Surrogate-model predictions

4H-silicon carbide, nearest-neighbor Al_{Si}–F_{C} pair by estimated hybrid DFT (HSE06) => binding energy E_b (positive means attraction) for neutral pair from neutral constituents 4.09 eV
wurtzite GaN in P63mc, Ga on N's site next to P on N's site by estimated hybrid DFT (HSE06) => binding energy E_b (positive means attraction) for (Ga_{N}–P_{N})⁻ from Ga_{N}⁻ + P_{N}⁰ 0.33 eV
bixbyite indium oxide in Ia-3, No. 206, nearest-neighbor Hf_{In}–V_{In} pair by ML-predicted hybrid DFT (HSE06) => binding energy E_b (positive means attraction) for (Hf_{In}–V_{In})²⁺ from Hf_{In}⁺ + V_{In}⁺ 0.15 eV
rutile (titanium dioxide), nearest-neighbor Br_{O}–V_{Ti} pair by estimated hybrid DFT (HSE06) => binding energy E_b (positive means attraction) for Fermi level at the host's own trapped hole's level 0.76 eV
monoclinic hafnium oxide, nearest-neighbor La_{Hf}–V_{Hf} pair by estimated hybrid DFT (HSE06) => binding energy E_b (positive means attraction) for neutral pair from neutral constituents 1.35 eV
theta-Al2O3 in C2/m, vacancy of O next to interstitial Na by estimated hybrid DFT (HSE06) => binding energy E_b (positive means attraction) for (V_{O}–Na_{i})³⁺ from V_{O}²⁺ + Na_{i}⁺ -0.77 eV
baddeleyite (zirconia), nearest-neighbor Nb_{Zr}–K_{i} pair by ML-hybrid DFT (HSE06) => binding energy E_b (positive means attraction) for (Nb_{Zr}–K_{i})⁰ from Nb_{Zr}⁻ + K_{i}⁺ 0.48 eV
antiferrodistortive strontium titanate, nearest-neighbor Fe_{Sr}–Ni_{Ti} pair by ML-predicted hybrid DFT (HSE06) => binding energy E_b (positive means attraction) for (Fe_{Sr}–Ni_{Ti})²⁺ from Fe_{Sr}⁺ + Ni_{Ti}⁰ + h⁺ 0.31 eV
germanium, nearest-neighbor Sb_{Ge}–Li_{i} pair by estimated hybrid DFT (HSE06) => binding energy E_b (positive means attraction) for E_F = E_v + E_g/2 -0.3 eV
α-quartz SiO2 in P3221, B on Si's site next to Lu on Si's site by surrogate hybrid DFT (HSE06) => binding energy E_b (positive means attraction) for E_F = E_v + E_g/2 -0.62 eV
C in Fd-3m, P on C's site next to interstitial Na by ML-hybrid DFT (HSE06) => binding energy E_b (positive means attraction) for neutral pair from neutral constituents 1.39 eV
aluminum nitride, nearest-neighbor Li_{Al}–Na_{i} pair by ML-hybrid DFT (HSE06) => binding energy E_b (positive means attraction) for (Li_{Al}–Na_{i})⁻ from Li_{Al}²⁻ + Na_{i}⁺ 1.94 eV
HfZrO4 in Pc, Se on O's site next to interstitial Hf, an ordered alloy by surrogate hybrid DFT (HSE06) => binding energy E_b (positive means attraction) for (Se_{O}–Hf_{i})²⁺ from Se_{O}⁰ + Hf_{i}²⁺ 0.57 eV
rutile SnO2 in P42/mnm, Sb on Sn's site next to interstitial Cu by ML-hybrid DFT (HSE06) => binding energy E_b (positive means attraction) for (Sb_{Sn}–Cu_{i})²⁺ from Sb_{Sn}⁺ + Cu_{i}⁺ -0.29 eV
zinc oxide, nearest-neighbor Ga_{Zn}–Hf_{Zn} pair by ML-hybrid DFT (HSE06) => binding energy E_b (positive means attraction) for E_F = E_v + E_g/2 -0.87 eV
gallium arsenide, nearest-neighbor Si_{As}–Zr_{Ga} pair by ML-predicted hybrid DFT (HSE06) => binding energy E_b (positive means attraction) for n-type limit, E_F = E_c 0.4 eV